1. junction between AlP$_{0.625}$As$_{0.375}$ and AlSb$_{0.25}$As$_{0.75}$, strained to AlP$_{0.75}$Sb$_{0.25}$ (001): ML-HSE06 + SOC (remark: this method failed a lab check) VBO (AlAs$_{0.375}$P$_{0.625}$ relative to AlAs$_{0.75}$Sb$_{0.25}$) -0.75 eV